Surrogate-model predictions

crystal; functional; remark; result
ZnSe(100)/GaP(110); ML-predicted r²SCAN+rVV10; -; work per unit area to separate the interface into two free surfaces 0.86 J/m2
ZrS(001)/CsAu(110); ML-predicted r²SCAN+rVV10; this method failed a lab check: work of separation; work per unit area to separate the interface into two free surfaces 0.5 J/m2
Pm-3m TiRu(100) on Im-3m W(110); ML-predicted r²SCAN+rVV10; -; work per unit area to separate the interface into two free surfaces 5.3 J/m2
Ca(111)/LaGaO3(120) interface; ML-predicted r²SCAN+rVV10; this method failed a lab check: a work of adhesion's change between two substrates; reversible work per unit area to separate the interface into two free surfaces 2.08 J/m2
MoP(10-10)/Os(10-11); ML-predicted r²SCAN+rVV10; -; work per unit area to separate the interface into two free surfaces 4.56 J/m2
Ti(0001)/Ta3S2(010); ML-predicted r²SCAN+rVV10; -; work per unit area to separate the interface into two free surfaces 2.6 J/m2
MoC(10-10)/MgCl2(0001); ML-predicted r²SCAN+rVV10; this method failed a lab check: work of separation; work per unit area to separate the interface into two free surfaces 0.36 J/m2
V2AlC(0001)/rhombohedral InSe(0001); ML-predicted r²SCAN+rVV10; this method failed a lab check: work of separation; work per unit area to separate the interface into two free surfaces 1.99 J/m2